formula & space group & method & mean linear thermal expansion at 300 K [ppm/K] \\
\hline
AlNi₃ & P6₃/mmc & ML-r²SCAN & 10.8 \\
Y₂CuS₄ & P2₁/c & ML-r2SCAN+rVV10 & 11.9 \\